Cl4 I19 Nb3 (#8) by ML-HSE -> predicted minimum direct energy gap 1.55 eV
Al2 Ca5 S14 Si3 (#1) by ML-r²SCAN -> predicted minimum direct energy gap 3.53 eV
LiCuScWO6 (R3) by ML-HSE -> predicted minimum direct energy gap 3.78 eV
C16H26Cl2SiN2O2 (#2) by ML-r2SCAN+rVV10 -> predicted minimum direct energy gap 3.67 eV
C5H9N3In (#115) by ML-HSE -> predicted minimum direct energy gap 4.80 eV
Ca2ZrO4 (Pbam) by ML-HSE -> predicted minimum direct energy gap 5.47 eV
Fe2 H2 Hg1 O10 Sb2 (#148) by ML-r2SCAN+U -> predicted minimum direct energy gap 2.18 eV
C6H14N8O10Te (#15) by ML-r2SCAN+rVV10 -> predicted minimum direct energy gap 3.85 eV
Cl1 Cs2 Cu3 S2 (#166) by ML-HSE -> predicted minimum direct energy gap 3.05 eV
H1 Li1 O2 Si1 (#15) by ML-HSE -> predicted minimum direct energy gap 7.47 eV
As1 Li5 O1 (#33) by ML-HSE -> predicted minimum direct energy gap 2.48 eV
cadmium orthogermanate (#63) by ML-r2SCAN0 -> predicted minimum direct energy gap 3.58 eV
Sr3BiMn8O20 (Pm) by ML-HSE -> predicted minimum direct energy gap 2.96 eV
CaPa2S6 (P-31m) by ML-HSE -> predicted minimum direct energy gap 2.90 eV
Sm4TaZnPbO11 (P21) by ML-r²SCAN (remark: 4f levels left out) -> predicted minimum direct energy gap 1.10 eV
F9 Ni2 Rb3 Sr1 (#123) by ML-HSE -> predicted minimum direct energy gap 6.26 eV